# A fitted model's guesses for possibly hypothetical materials

We ran ML-r2SCAN+rVV10 shifted to the HSE06 gap on Mo8H12O8Si [P-421c] and found that its refractive index extrapolated to infinite wavelength is 2.39.

We ran ML-r2SCAN shifted to the HSE06 gap on the barium strontium tungsten nitride Ba2SrWN4 [Fddd, #70] and found that its refractive index extrapolated to infinite wavelength is 2.35.

We ran ML-r2SCAN shifted to the HSE06 gap on KRhSeO [R3m, #160] and found that its refractive index extrapolated to infinite wavelength is 2.69.

We ran ML-r2SCAN+rVV10 shifted to the HSE06 gap on RbGaGe2As3F9 [Cm, #8] and found that its refractive index extrapolated to infinite wavelength is 1.86.

When the francium yttrium selenide FrYSe2 [R-3m, #166] is calculated with ML-r2SCAN shifted to the HSE06 gap + SOC, the refractive index extrapolated to infinite wavelength is 2.29.

We ran ML-r2SCAN shifted to the HSE06 gap on ordered Mg2I0.5Br0.5N2 [P2_1, #4] and found that its refractive index extrapolated to infinite wavelength is 2.07.

We ran ML-r2SCAN+rVV10 shifted to the HSE06 gap on KPaBr6 [C2/m] and found that its refractive index extrapolated to infinite wavelength is 1.86.

When InSeBr4 [C2/c, #15] is calculated with ML-r2SCAN+rVV10 shifted to the HSE06 gap, the refractive index extrapolated to infinite wavelength is 2.14.

When Ca10(AsO4)6Se [P-3, #147] is calculated with ML-r2SCAN shifted to the HSE06 gap, the refractive index extrapolated to infinite wavelength is 1.78.

When the cesium strontium chloride Cs6SrCl8 [R-3, #148] is calculated with ML-r2SCAN shifted to the HSE06 gap + SOC, the refractive index extrapolated to infinite wavelength is 1.60.

When Cu(BH4)2 [C2/m, #12] is calculated with ML-r2SCAN+rVV10 shifted to the HSE06 gap, the refractive index extrapolated to infinite wavelength is 1.74.

We ran ML-r2SCAN+rVV10 shifted to the HSE06 gap on the cesium zinc iodide CsZnI3 [Cmc2_1, #36] and found that its refractive index extrapolated to infinite wavelength is 1.93.

We ran ML-r2SCAN shifted to the HSE06 gap on the thulium aluminum tungsten oxide TmAlWO6 [P-31c, #163] and found that its refractive index extrapolated to infinite wavelength is 2.08.

When KTl3CoAgBiCl10 [C2/m] is calculated with ML-r2SCAN+U+rVV10 shifted to the HSE06 gap, the refractive index extrapolated to infinite wavelength is 2.00.

When PdF2 [C2/c] is calculated with ML-r2SCAN shifted to the HSE06 gap, the refractive index extrapolated to infinite wavelength is 1.96.

We ran ML-r2SCAN shifted to the HSE06 gap on the strontium tin molybdenum oxide Sr2SnMoO6 [P2_1/c, #14] and found that its refractive index extrapolated to infinite wavelength is 2.19.

When C14H12InN5O8 [Aea2, #41] is calculated with ML-r2SCAN+rVV10 shifted to the HSE06 gap, the refractive index extrapolated to infinite wavelength is 1.72.

We ran ML-r2SCAN shifted to the HSE06 gap on CaRu(AsO4)2 [P-3, #147] and found that its refractive index extrapolated to infinite wavelength is 2.05.

We ran ML-r2SCAN+U shifted to the HSE06 gap on the iron holmium oxide FeHoO3 [P6_3/mmc, #194] and found that its refractive index extrapolated to infinite wavelength is 2.07.

When the zinc gallium aluminum oxide ZnGaAlO4 [P4_122, #91] is calculated with ML-r2SCAN shifted to the HSE06 gap, the refractive index extrapolated to infinite wavelength is 1.81.

When CdAl4As4Te [R3m, #160] is calculated with ML-r2SCAN shifted to the HSE06 gap, the refractive index extrapolated to infinite wavelength is 2.84.

When the magnesium tin telluride Mg3SnTe4 [Pnna, #52] is calculated with ML-r2SCAN+rVV10 shifted to the HSE06 gap, the refractive index extrapolated to infinite wavelength is 2.82.

When C8H11N3O6Te [P-1, #2] is calculated with ML-r2SCAN+rVV10 shifted to the HSE06 gap, the refractive index extrapolated to infinite wavelength is 1.81.

When Pb6O(ScO3)3F [Pbcm, #57] is calculated with ML-r2SCAN shifted to the HSE06 gap, the refractive index extrapolated to infinite wavelength is 2.28.